hexagonal Ti₂AlC(0001)/monoclinic AlNbO₄(20-1) junction | ML-r²SCAN+rVV10 (remark: this method failed a lab check) | separation work: 2.32 J m⁻²
orthorhombic KAs(001)/tetragonal TaO₂(110) junction | ML-r²SCAN+rVV10 (remark: this method failed a lab check) | separation work: 0.65 J m⁻²
WC-type MoP(0001)/orthorhombic SrCaSi(001) junction | ML-r²SCAN+rVV10 (remark: this method failed a lab check) | separation work: 2.42 J m⁻²
ferroelectric orthorhombic ZrO₂(100)/tetragonal MgF₂(110) junction, fit 2 | ML-r²SCAN+rVV10 (remark: this method failed a lab check) | separation work: 1.23 J m⁻²
cubic GaN(110)/ferroelectric orthorhombic HfO₂(110) junction | ML-r²SCAN+rVV10 (remark: this method failed a lab check) | separation work: 2.01 J m⁻²
tetragonal BaTiO₃(210)/orthorhombic Cu₂GeTe₃(010) junction | ML-r²SCAN+rVV10 (remark: this method failed a lab check) | separation work: 0.71 J m⁻²
rhombohedral RbErS₂(10-14)/cubic Rb₂SnCl₆(110) junction, fit 2 | ML-r²SCAN+rVV10 (remark: this method failed a lab check) | separation work: 0.27 J m⁻²
cubic CaSe(100)/tetragonal CuGaSe₂(101) junction | ML-r²SCAN+rVV10 (remark: this method failed a lab check) | separation work: 0.40 J m⁻²
cubic BaO(100)/tetragonal Cu₂WS₄(001) junction | ML-r²SCAN+rVV10 (remark: this method failed a lab check) | separation work: 0.37 J m⁻²
bcc Nb(110)/perovskite CaSnO₃(100) junction | ML-r²SCAN+rVV10 (remark: this method failed a lab check) | separation work: 3.53 J m⁻²
fcc Pd(100)/hexagonal InGaO₃(0001) junction | ML-r²SCAN+rVV10 (remark: this method failed a lab check) | separation work: 1.30 J m⁻²
cubic ErAuSn(110)/trigonal GeO₂(10-11) junction | ML-r²SCAN+rVV10 (remark: this method failed a lab check) | separation work: 2.37 J m⁻²
tetragonal YPO₄(110)/orthorhombic Ag₂SiO₃(011) junction | ML-r²SCAN+rVV10 (remark: this method failed a lab check) | separation work: 0.98 J m⁻²
R-3c ScBO3(10-11) on F-43m BP(110) | ML-r²SCAN+rVV10 (remark: this method failed a lab check) | separation work: 0.97 J m⁻²
hexagonal Pt₂B(0001)/cubic ZnSe(110) junction | ML-r²SCAN+rVV10 (remark: this method failed a lab check) | separation work: 1.48 J m⁻²
cubic Si(111)/tetragonal CaMoO₄(101) junction, fit 2 | ML-r²SCAN+rVV10 (remark: this method failed a lab check) | separation work: 1.13 J m⁻²